Estimates, from a fitted model

ML-estimated Youngs modulus [GPa]:
ZrC0.8703N0.0967 (Fm-3m): 406
Nb2ZnCr4P2O17: 178
LuBi2: 63
Sc4HfB4N: 313
Mn0.5Ag0.5: 95
Nd6Ti2O13: 176
Nb0.91Hf0.09: 87
Ta0.066Mo0.264Fe0.22Al0.45: 267
Ir3Rh7: 429
CuCdGaSe3: 62
GdMo6Ge6: 260
Ta0.68Fe0.32: 246
LiTbCr2O8 (P21/c): 82
TiC12: 389
Zn4Ni: 135